# Machine-learning estimates

* Ti<sub>2</sub>Ni<sub>2</sub>IrPtGa<sub>2</sub> in P-4m2, #115: ML-r²SCAN formation energy -0.69 eV/atom